# Machine-learning estimates (not calculations)

Within ML-r2SCAN with HSE06's shift, non-crystalline HfO₂–ZrO₂–Al₂O₃ (67 mol% HfO₂, 28.3 mol% ZrO₂, 4.7 mol% Al₂O₃) (remark: a learned potential made the glass; this method failed a lab check) is found to have a predicted Tauc gap energy E_T of 5.31 eV.

Within ML-r²SCAN, Al₂Mg₂O₅ in P2₁/c is found to have a static dielectric constant of 8.5.

Within ML-r²SCAN, RhTl3 in P42/mnm is found to have a B_0 of 63 GPa.

Within ML-r²SCAN, W₉Fe₈C₁₀O₉ in C2/m is found to have a modulus of rigidity of 110 GPa.

Within ML-r²SCAN, ScZr2Co in P6/mmm is found to have a predicted energy band gap of 0.00 eV.

a film of IrSn₂ on Ga₂AsP(001) was studied in ML-r2SCAN with HSE06 band edges (remark: this method failed a lab check), where its E_c − E_F at the interface equals 1.21 eV.

Within ML-r²SCAN, Co₃Zn₃Al₃La₃Si₄ in P4/mmm is found to have a modulus of rigidity of 66 GPa.

W(110) on Si-ended V3Si(111) (A15 structure) was studied in ML-r2SCAN+rVV10 (remark: this method failed a lab check), where its interface separation energy equals 4.82 J/m².

A Nᵢ center in ZnHgSe₂ in Pna2₁ was studied in ML-DD-RSH-CAM (remark: further charges may be stable), where its ε(+/0) − E_v equals 0.85 eV.

InAu₄Pd₄ in I4/mmm was studied in ML-r²SCAN, where its modulus of rigidity equals 40.0 GPa.

non-crystalline Mo₁₅Se₄₈S₃₇ (at.%) was studied in ML-r²SCAN (remark: a learned potential made the glass), where its static k value equals 8.8.

the tetragonal Cu₂CdSnS₄(001)/tetragonal Cs₂HgO₂(110) interface was studied in ML-r2SCAN+rVV10 with HSE06 band edges, where its barrier height for holes going from Cu₂CdSnS₄ to Cs₂HgO₂ equals 1.01 eV.

Sc2WO6 in P42/mnm (at 300 K) was studied in ML-r²SCAN, where its κ_lat without phonon-isotope scattering equals 9.9 W/(m K).

Within ML-r²SCAN, HfEr₃N₄ in Cmmm (remark: 4f levels left out) is found to have a predicted energy band gap of 0.00 eV.

Within ML-r2SCAN+U, V₄MnO₅ in Cmc2₁ is found to have a predicted energy band gap of 1.57 eV.

Within ML-r²SCAN, Ir₄KSi₃ in P4/mmm is found to have a modulus of rigidity of 54 GPa.

the cubic SrTe(100)/tetragonal BaS₃(101) interface was studied in ML-r2SCAN+rVV10 with HSE06 band edges, where its barrier height for holes going from SrTe to BaS₃ equals 0.71 eV.

An Au_Zr center in trizirconium tetranitride in I4̄3d was studied in ML-HSE (remark: further charges may be stable), where its ε(+/0) − E_v equals 0.18 eV.

Within ML-r²SCAN, BaZnSe₂O₈ in P3̄ (T = 300 K) is found to have a κ_lat without phonon-isotope scattering of 1.44 W/(m K).

Within ML-r²SCAN, CaAu₆ in Imma is found to have a formation energy of -0.35 eV/atom.

Mg₂U in I4₁/amd was studied in ML-r²SCAN, where its r2SCAN plasma frequency equals 2.41 eV.

Within ML-r²SCAN, Pt₄MgLa₂Si₃ in P4̄m2 is found to have a modulus of rigidity of 38.2 GPa.

Co₂₄Ti₃Lu₂S₃ in P6̄m2 was studied in ML-r²SCAN, where its B_0 equals 163 GPa.

In₀.₄₃₇₅Ga₀.₅₆₂₅As₀.₀₆₂₅P₀.₉₃₇₅/Ga₀.₇₅In₀.₂₅P, (110) orientation, at the in-plane lattice constant of GaSb was studied in ML-HSE06 + spin-orbit coupling (remark: this method failed a lab check), where its barrier height for holes going from In₀.₄₃₇₅Ga₀.₅₆₂₅As₀.₀₆₂₅P₀.₉₃₇₅ to In₀.₂₅Ga₀.₇₅P equals -0.06 eV.

SPdSn₃ in I4mm was studied in ML-r²SCAN, where its orientation-averaged linear expansion coefficient α(300 K) equals 14.9 ppm/K.

A Va_Zr center in InIrZrMg in F4̄3m (at the chemical potential limit most favorable to the defect) was studied in ML-r2SCAN with HSE06 band edges (remark: further charges may be stable), where its formation energy for E_F in the middle of the band gap equals -0.07 eV.

A Se_W center in tungsten sulfide selenide in P6̄m2 was studied in ML-DD-RSH-CAM (remark: further charges may be stable), where its ε(0/−) − E_v equals 1.02 eV.

Within ML-r²SCAN, CuZr on amorphous ZrO2 (remark: a learned potential made the glass; this method failed a lab check) is found to have an effective work function (EWF) of 3.72 eV.

LaAgN2 in Pnn2 was studied in ML-HSE, where its ε_inf equals 8.8.

amorphous As8Se43Te49 was studied in ML-r2SCAN+rVV10 (remark: a learned potential made the glass), where its Young's modulus equals 16.8 GPa.

non-crystalline Si₀.₃H₀.₇ (mass density 1.848 g cm⁻³) was studied in ML-r²SCAN (remark: a learned potential made the glass), where its static k value equals 6.51.

Al₀.₁₂₅Ga₀.₈₇₅As₀.₈₇₅P₀.₁₂₅/ZnSe₀.₈₇₅S₀.₁₂₅, (001) orientation, at the in-plane lattice constant of GaAs was studied in ML-HSE06 + spin-orbit coupling (remark: this method failed a lab check), where its barrier height for holes going from Al₀.₁₂₅Ga₀.₈₇₅As₀.₈₇₅P₀.₁₂₅ to ZnS₀.₁₂₅Se₀.₈₇₅ equals 0.86 eV.